# Estimates from a network trained on simulations for real and hypothetical materials (not calculations)

Crystal & Symmetry & System & Method & Remark & Result \\
\hline
La2OSe2 & Ibam & (100) surface, from the bulk band edges & ML-HSE & - & ionization energy 5.16 eV \\
Ag (111)/Ag2MoO4 (111) stack & - & - & ML-r2SCAN+rVV10 with HSE06 band edges & this method failed a lab check & Φ_Bn 1.77 eV \\
Zn2Rh2Mo & Cmmm & - & ML-r²SCAN & - & Drude plasma energy ħΩ_p 5.71 eV \\
InSnP glass (atomic ratio In:Sn:P = 34:22:44) & - & - & ML-r2SCAN+rVV10 & a learned potential made the glass & volumetric mass density 5.55 g/cm³ \\